La2Pd3Ga4Al [P-4m2] by ML-r2SCAN meta-GGA => Fermi velocity v_F (rms) 4.89 ×10⁵ m/s
Pt6Cu2Co [P-1] by ML-r2SCAN meta-GGA => Fermi velocity v_F (rms) 3.11 ×10⁵ m/s
Al4RuCu3Ba2 [P-4m2] by ML-r2SCAN meta-GGA => Fermi velocity v_F (rms) 4.48 ×10⁵ m/s
Ca4Sr3Ac [Pmn2_1] by ML-r2SCAN meta-GGA => Fermi velocity v_F (rms) 2.17 ×10⁵ m/s
MgY3Si3 [C2/m] by ML-r2SCAN meta-GGA => Fermi velocity v_F (rms) 2.75 ×10⁵ m/s
La4InBiN [Cmcm] by ML-r²SCAN+rVV10 => Fermi velocity v_F (rms) 2.57 ×10⁵ m/s
NiMg8 [I4/mmm] by ML-r2SCAN meta-GGA => Fermi velocity v_F (rms) 8.6 ×10⁵ m/s
Ge6AgGa [I4/mmm] by ML-r2SCAN meta-GGA => Fermi velocity v_F (rms) 7.21 ×10⁵ m/s
Ru3Ga2CrAl6Y2 [P2/m] by ML-r2SCAN meta-GGA => Fermi velocity v_F (rms) 3.67 ×10⁵ m/s
MgPdSn6 [Amm2] by ML-r2SCAN meta-GGA => Fermi velocity v_F (rms) 8.1 ×10⁵ m/s
In3Au2Ca3 [P4/mmm] by ML-r2SCAN meta-GGA => Fermi velocity v_F (rms) 7.41 ×10⁵ m/s
AlLaSi2 [P4/mmm] by ML-r2SCAN meta-GGA => Fermi velocity v_F (rms) 8.2 ×10⁵ m/s
La2Ag3Zn [Cmcm] by ML-r2SCAN meta-GGA => Fermi velocity v_F (rms) 3.56 ×10⁵ m/s
Sn3Mg5Ca4 [Cm] by ML-r2SCAN meta-GGA => Fermi velocity v_F (rms) 3.95 ×10⁵ m/s
Mn3Zn3C [Fd-3m] by ML-r2SCAN meta-GGA => Fermi velocity v_F (rms) 1.94 ×10⁵ m/s
GaMo2B [P6_3/mmc] by ML-r2SCAN meta-GGA => Fermi velocity v_F (rms) 4.63 ×10⁵ m/s
SrNi2Al2 [P4/nmm] by ML-r2SCAN meta-GGA => Fermi velocity v_F (rms) 4.83 ×10⁵ m/s
GaZr7 [Fm-3m] by ML-r2SCAN meta-GGA => Fermi velocity v_F (rms) 3.39 ×10⁵ m/s
Al3MnCa2S8 [R-3m] by ML-r2SCAN meta-GGA => Fermi velocity v_F (rms) 1.69 ×10⁵ m/s
GdClPd [C2/m] by ML-r²SCAN+rVV10 => Fermi velocity v_F (rms) 2.95 ×10⁵ m/s
RhHBr [R-3m] by ML-r²SCAN+rVV10 => Fermi velocity v_F (rms) 3.79 ×10⁵ m/s
ScMnB3 [Cmcm] by ML-r2SCAN meta-GGA => Fermi velocity v_F (rms) 2.95 ×10⁵ m/s
Bi3Tl13 [Amm2] by ML-r2SCAN meta-GGA => Fermi velocity v_F (rms) 7.08 ×10⁵ m/s
AlPdAuNb [Pmmm] by ML-r2SCAN meta-GGA => Fermi velocity v_F (rms) 5.98 ×10⁵ m/s